Surrogate-model predictions

| compound | symmetry | case | functional | remark | result |
|---|---|---|---|---|---|
| c-Si | - | Ge_{Si}–Ru_{Si} center | ML-estimated DFT-HSE06 | shallow levels aren't counted | (1+/2+) thermodynamic transition level above the valence band edge 0.5 eV |
| antiferrodistortive SrTiO3 | - | Mg_{Sr}–S_{O} center | ML-estimated DFT-HSE06 | shallow levels aren't counted | (2+/4+) thermodynamic transition level above the valence band edge 1.4 eV |
| InGaZnO4 | P2/m | Al on In's site next to interstitial Zn, an ordered alloy | surrogate DFT-HSE06 | shallow levels aren't counted | (2+/3+) thermodynamic transition level above the valence band edge 0.35 eV |
| HfO2 | Pca2_1 | Fe_{Hf}–Se_{O} center | surrogate DFT-HSE06 | shallow levels aren't counted | (1−/1+) thermodynamic transition level above the valence band edge 2.1 eV |
| β-Si3N4 | P6_3/m | Mg_{Si}–P_{N} center | ML-estimated DFT-HSE06 | shallow levels aren't counted | acceptor ionization energy (1−/0) 2.13 eV |
| monoclinic Ga2O3 | - | Ca_{Ga}–Va_{Ga} center | ML-DFT-HSE06 | - | E_bind (positive if bound) for Ca_{Ga}^{1+} + Va_{Ga}^{1+} ⇌ (Ca_{Ga}–Va_{Ga})^{2+} 1.71 eV |
| rhombohedral LaAlO3 | R-3c | N_{O}–Ta_{Al} center | ML-DFT-HSE06 | shallow levels aren't counted | (1+/2+) thermodynamic transition level above the valence band edge 1.29 eV |
| Sc2O3 | Ia-3 | diffusion of oxygen-site tellurium via oxygen vacancies, bixbyite, +2 charge state | estimated DFT-HSE06 | - | migration barrier 2.59 eV |
| zinc-blende GaP | - | Li_{Ga}–Va_{Ga} center | ML-predicted DFT-HSE06 | - | E_bind (positive if bound) for Li_{Ga}^{2-} + Va_{Ga}^{2-} ⇌ (Li_{Ga}–Va_{Ga})^{4-} -0.86 eV |
| 4H-SiC | P63mc | O on C's site next to Sc on Si's site | estimated DFT-HSE06 | - | E_bind (positive if bound) for O_{C}^{0} + Sc_{Si}^{1-} ⇌ (O_{C}–Sc_{Si})^{1-} 1.57 eV |
| cubic In2O3 | - | Be_{In}–Ti_{In} center | estimated DFT-HSE06 | shallow levels aren't counted | donor ionization energy (0/1+) 1.74 eV |
| BeO | P6_3mc | migration of the phosphorus interstitial, wurtzite, +1 charge state | ML-DFT-r2SCAN | - | migration barrier 1.64 eV |